{"compound": "Au7 Mo5", "space_group": "C2/m", "method": "ML-DFT (r2SCAN)", "unscreened plasma energy of free electrons [eV]": 3.82}
{"compound": "In5 Mg6 Sb1", "space_group": "R-3m", "method": "ML-DFT (r2SCAN)", "unscreened plasma energy of free electrons [eV]": 6.98}
{"compound": "Sr4Ga8Sb2Au3N3", "space_group": "P-4m2", "method": "ML-DFT (r2SCAN)", "unscreened plasma energy of free electrons [eV]": 3.27}
{"compound": "SrAs6Al", "space_group": "R-3m", "method": "ML-DFT (r2SCAN)", "unscreened plasma energy of free electrons [eV]": 2.49}
{"compound": "Y2Mg11Si", "space_group": "P4/nmm", "method": "ML-DFT (r2SCAN)", "unscreened plasma energy of free electrons [eV]": 3.66}
{"compound": "Au16 Sc1 Zn4 Zr1", "space_group": "Pm", "method": "ML-DFT (r2SCAN)", "unscreened plasma energy of free electrons [eV]": 4.36}
{"compound": "Fe3 Zn1", "space_group": "P6_3/mmc", "method": "ML-DFT (r2SCAN)", "unscreened plasma energy of free electrons [eV]": 5.27}
{"compound": "GaCu6In6", "space_group": "Immm", "method": "ML-DFT (r2SCAN)", "unscreened plasma energy of free electrons [eV]": 6.41}
{"compound": "Ga8 Rh1 Ti3", "space_group": "R3m", "method": "ML-DFT (r2SCAN)", "unscreened plasma energy of free electrons [eV]": 2.53}
{"compound": "Ba8Ti4Zn2Co11", "space_group": "R3m", "method": "ML-DFT (r2SCAN)", "unscreened plasma energy of free electrons [eV]": 1.64}
{"compound": "Pt2PdGe", "space_group": "Fmmm", "method": "ML-DFT (r2SCAN)", "unscreened plasma energy of free electrons [eV]": 2.09}
{"compound": "Pd6 Pt1 Tb2", "space_group": "C2/m", "method": "ML-DFT (r2SCAN)", "unscreened plasma energy of free electrons [eV]": 3.51}
{"compound": "Er4 In1 Ni1 S1", "space_group": "P4/mmm", "method": "ML-DFT (r2SCAN)", "unscreened plasma energy of free electrons [eV]": 2.35}
{"compound": "Ge6 Mn1 Zn1", "space_group": "P4/mmm", "method": "ML-DFT (r2SCAN)", "unscreened plasma energy of free electrons [eV]": 3.33}
{"compound": "Al4 Au3 Ga1", "space_group": "R-3m", "method": "ML-DFT (r2SCAN)", "unscreened plasma energy of free electrons [eV]": 7.31}
{"compound": "Ca4 Mg1 Pd2 Y1", "space_group": "Immm", "method": "ML-DFT (r2SCAN)", "unscreened plasma energy of free electrons [eV]": 3.06}